Compound; Space group; Functional; Result
Cs2H5MgRb; Immm; ML-DFT (r2SCAN); hole effective mass along the c axis 2.04 m_e
Ga3IrSr4; Pmm2; ML-DFT (r2SCAN); CIELAB lightness 73.7